Estimated by a model fitted to DFT

{"compound": "low quartz (SiO2)", "system": "F occupying one O site and the S-on-O substitution on neighbouring sites", "method": "ML-estimated HSE06", "remark": "shallow levels aren't counted", "transition level above valence band (+2/+1) [eV]": 0.49}